ML-r2SCAN meta-GGA predicts that cadmium telluride (110) with a Ti3Sb overlayer has an energy per unit interface area of 0.4 J m⁻².

ML-r2SCAN meta-GGA gives largely disordered Ca3Ba on amorphous ZrO2 with 2 O/nm² between them (remark: a learned potential made the glass) an unrelaxed Wad of 3.7 J m⁻².